Ta₃BiO₉ (Pnma, no. 62) by ML-DFT (r2SCAN) → ε_elec from r2SCAN 5.70
germanium-silicon-tellurium glass (16 at.% Ge, 47 at.% Si and 37 at.% Te) by ML-r2SCAN+D3 (remark: a learned potential made the glass) → E_form 0.02 eV/atom
NbCr2Ni6 (C222) by ML-DFT (r2SCAN) → Drude plasma frequency 2.21 eV
TiS₂–1L BiOI interface by ML-r2SCAN+rVV10 with HSE06 band edges (remark: this method failed a lab check) → n-type barrier height 1.06 eV
La2PtAg (P21/m) by ML-DFT (r2SCAN) → bulk modulus B 66 GPa
Pb₂BN₂F (Pnma, no. 62) by ML-DFT (r2SCAN) (remark: without LO-TO splitting) → highest phonon wavenumber at q = 0 (without LO–TO splitting) 1704 cm⁻¹
NpMgO₄ (Cmmm, no. 65) by ML-DFT (r2SCAN) → formation enthalpy -3.01 eV/atom
amorphous Fe58Ir42 by ML-DFT (r2SCAN) (remark: a learned potential made the glass; the modulus is about 15% above a fully relaxed glass's) → tensile modulus 157 GPa
Be₄LiRb₂Sb₂P₃ (P2₁/c, no. 14) by ML-r2SCAN+rVV10 → modulus of rigidity (G) 29.4 GPa
amorphous SiO₂/HfO₂ gate stack with 75% P–25% Na oxide dipole layer by ML-DFT (r2SCAN) (remark: a learned potential made the glass; this method failed a lab check; the HfO2 is largely crystalline) → threshold voltage shift -0.829 V
Mo3Sb (Pm-3n) by ML-r2SCAN, quasi-harmonic to first order → average linear CTE at 300 K (r2SCAN) 7.0 10⁻⁶/K
Fe(110) on BeO(11−20) (wurtzite structure) by ML-r2SCAN+rVV10 (remark: this method failed a lab check) → ideal work of separation (W_sep) 1.10 J/m2
ordered BeTe₀.₇₅Se₀.₂₅ (P4̄3m, no. 215), substitutional N on the Te site (N_Te) by ML-hybrid DFT (HSE06) (remark: further charges may be stable) → acceptor ionization energy (1−/0) 0.10 eV
InZnAu₂Sr (I4̄m2, no. 119) by ML-DFT (r2SCAN) → formation enthalpy -0.57 eV/atom
RuBaSbO₆ (P312, no. 149) by ML-r2SCAN+U (remark: without LO-TO splitting) → highest phonon wavenumber at q = 0 (without LO–TO splitting) 676 cm⁻¹
SnIn₄Y₄Na₂Se₂S₉ (P1̄, no. 2) by ML-DFT (r2SCAN) → ε_elec from r2SCAN 7.73